Learned estimates of DFT results for possibly hypothetical materials

ML-r2SCAN+rVV10 predicts that BaMg2Ga2N4 [P4/m] has a predicted E_gap of 2.20 eV.
ML-DFT-HSE06 predicts that a (10-11) slab of I3O15Rb9Tl6W [R-3] (from the bulk band edges) has an ionisation energy of 4.71 eV.
ML-DFT-r2SCAN predicts that amorphous ZrO2 covered by Sn3Ir, interfacial oxygen 4.5 nm⁻² (remark: a learned potential made the glass) has a work of adhesion W_ad for rigid separation of 2.24 J/m^2.
ML-DFT-r2SCAN gives InRh5Y4 [P4/mmm] a predicted E_gap of 0.00 eV.
ML-DFT-r2SCAN gives a film of ScRh3 on 4H-SiC(0001) an interfacial energy per unit area (γ_int) of 0.52 J/m^2.
ML-r2SCAN+rVV10 predicts that a ZrC(100) contact to ML MoSe2 has a work of adhesion W_adh for rigid separation of 0.56 J/m^2.
an ML model of the study of adsorption in HSE06+D4 (starting from r2SCAN's structures) predicts that the (0001) surface of AlSiAs [P3m1] has an energy of adsorption of CO from the D4-corrected HSE06 hybrid functional of -0.86 eV.
ML-r2SCAN with HSE06 band edges gives iodine on the oxygen site (I_O) in FeGa7O12 [P-1] (in the growth that favours it most) (remark: further charges may be stable) a formation energy (E_F = E_g/2) of 2.34 eV.
ML-DFT-r2SCAN gives amorphous HfO2 covered by MoNi (remark: a learned potential made the glass) a work of adhesion W_ad for rigid separation of 2.37 J/m^2.
ML-DFT-r2SCAN gives Hf4Ti2Mn3Fe3Si6C3 [Cm] an incompressibility of 166 GPa.
ML-DD-RSH-CAM predicts that N on O's site in Ca2PtSnO6 [P21/c] (remark: further charges may be stable) has a trap level E_t − E_v (0/−) of 2.64 eV.
an ML model of a learned potential predicts that non-crystalline Si0.7Sr0.22Ti0.08O1.6N0.12 has a mass density ρ_m of 2.90 g cm⁻³.
ML-r2SCAN+rVV10 with HSE06 band edges gives the trigonal CdAs2O6(10-10)/orthorhombic RuAs2(010) interface a band offset VBM(CdAs2O6) − VBM(RuAs2) of -2.93 eV.
ML-HSE06 + spin-orbit coupling predicts that the AlN/CdxZn1−xO (x = 0.0625) heterojunction (substrate: GaN(10−10)) (remark: this method failed a lab check) has a band offset CBM(Cd0.0625Zn0.9375O) − CBM(AlN) of -1.58 eV.
ML-DFT-PBEsol gives Ta2Nb5NiN5 [P63/mcm] a rigidity modulus of 154 GPa.
ML-r2SCAN with hybrid band edges gives 4H-SiC with an amorphous Zr0.9Sn0.1O1.22N0.52 overlayer (remark: a learned potential made the glass; this method failed a lab check) a ΔE_c (Zr0.9Sn0.1O1.22N0.52 relative to 4H-SiC) of -0.43 eV.
ML-r2SCAN+rVV10 gives amorphous Pb73Hf17Al10 oxide (remark: a learned potential made the glass) an energy of formation of -1.99 eV/atom.
ML-r2SCAN+rVV10 predicts that non-crystalline Bi2O3-Nb2O5-TiO2 (30.5 mol% TiO2 and 27.1 mol% Nb2O5, balance Bi2O3) (remark: a learned potential made the glass) has an energy of formation of -2.31 eV/atom.
ML-DFT-HSE06 predicts that AuCrO2 [R-3m] has a predicted E_gap of 2.12 eV.
ML-r2SCAN+rVV10 gives Bi3Br2Ge3 [C2/m] a rigidity modulus of 12.1 GPa.
ML-G0W0 with spin-orbit coupling predicts that Bi2Se2Te [C2/m] has a predicted E_gap of 0.70 eV.
ML-DFT-r2SCAN gives AcC2KN4 [I422] a predicted E_gap of 3.78 eV.
ML-DFT-r2SCAN gives BaCuS [P-6m2] an incompressibility of 57 GPa.
ML-DFT-HSE06 predicts that interstitial S in Rb2AgTaS4 [Fddd] (remark: further charges may be stable) has a trap level E_t − E_v (+/0) of 0.14 eV.